Output of a DFT surrogate for possibly hypothetical materials (not calculations)

Formula  Space group  System  Functional  Remark  Result
melt-quenched amorphous PScOxNy (P:Sc = 68:32, O:N = 93:7)  -  -  ML-r²SCAN with HSE06's shift  a learned potential made the glass; this method failed a lab check  predicted Tauc gap 5.86 eV
tetragonal SnAl4Ir2Ru  P-4n2  (113) facet  ML-r²SCAN  -  surface energy σ 1.73 J/m²
rhombohedral W2Ag3Na3O6F6  R-3  N atom occupying an O lattice site (N_O)  ML-r²SCAN with HSE06 band edges  further charges may be stable  (0/-1) thermodynamic transition level above the valence band edge 1.47 eV
orthorhombic GaCu6Ge  Pmm2  (112) facet  ML-r²SCAN  -  WF 4.76 eV
Sr-ended SrZrO3 (010) (orthorhombic perovskite structure)/Zn (0001) interface  -  -  ML-r²SCAN+rVV10 with HSE06 band edges  -  φBn 1.82 eV
orthorhombic AlZn2O2N  Cmc21  Sn atom occupying an Al lattice site (Sn_Al)  ML-HSE06  further charges may be stable  (+1/0) thermodynamic transition level above the valence band edge 3.21 eV
TiAlN2 (001) [P4/mmm] [rock salt (100)]/Ta (110) [Im-3m]  -  -  ML-r²SCAN+rVV10  this method failed a lab check  work of separation 3.03 J/m²
MoSi2 (001) [I4/mmm]/Ba3SiO5 (001) [I4/mcm]  -  -  ML-r²SCAN+rVV10  this method failed a lab check  work of separation 1.19 J/m²